Estimates only: a machine-learned model predicted what each named method would give, and no value below is a calculation or measurement. Some random noise has been added.

In this work, the pair binding energy (neutral charge states, negative if unbound) for a pair of adjacent defects in Si (Fd-3m) comprising the Ti_i defect and the Zn_Si substitutional defect at the surrogate HSE06 level is 2.0 eV.
Note that the surrogate r2SCAN interface segregation energy for a substitutional N atom at the interface of SiGe(110) with an overlayer of Cr3Si (remark: an idealized interface) is -2.7 eV.
For the attachment energy (one extra neutral interstitial joining a neutral cluster, positive if bound) for the defect in Ge (Fd-3m) made by adding an extra Zn atom between lattice sites to a single B3V defect, the surrogate HSE06 value is 4.20 eV.
The relaxed work of adhesion that surrogate r2SCAN assigns to Ba(110) in contact with TiC(110) (rock salt structure) across an interface containing N at a coverage of 1/3 ML (remark: not checked against measurements) is 2.12 J/m2.
In the surrogate HSE06 description of one Pt atom in an interstitial position and one Mg atom in place of a host Ga atom on neighbouring sites in zinc-blende GaAs (remark: all defects neutral), the pairwise binding energy is 1.5 eV.
Applied to the interface between Rh(111) and Pt-ended delafossite-type PtCoO2(0001) containing 8.3e14 P atoms per square centimetre (remark: this method has passed no lab check, and failed one on pairs that react), surrogate r2SCAN+rVV10 gives the relaxed separation work (lower of the values for leaving the impurity on the film or on the substrate) as 4.15 J/m2.
For the neutral-pair binding energy for B at a site normally held by Zn next to one vanadium atom in an interstitial position in zinc-blende ZnS, the surrogate HSE06 value is 2.79 eV.
For substitutional N on the Si site at an interface site in the HfGe/Si(111) stack (remark: an idealized interface), we find the surrogate r2SCAN segregation energy per atom (most stable interface position minus a position inside the semiconductor) to be -4.0 eV.
Turning to substitutional Ga on the Si site placed at the Sr-on-Si(001) interface (remark: an idealized interface), the surrogate r2SCAN segregation energy (minimum dopant energy over interface sites minus its energy within the semiconductor) amounts to about -1.1 eV.
For the relaxed adhesion energy (work per area to split the interface, minimized over which surface keeps the impurity) for an interface holding 6.9 atoms of Cr per square nanometre between Ag(001) and V-ended cubic perovskite-type SrVO3(001) (remark: not checked against measurements), the surrogate r2SCAN value is 1.48 J/m2.
In surrogate HSE06, the binding energy (neutral pair relative to its separate neutral parts, positive if bound) associated with the first-neighbour pair formed by substitutional Cu on the Ga site and the N monovacancy in wurtzite GaN is 4.03 eV.
Evaluating the complex binding energy (sum of the two neutral formation energies minus that of the neutral pair) for cubic BN containing interstitial Cl and an extra Pt atom between lattice sites as nearest neighbours with surrogate HSE06 gives 4.30 eV.
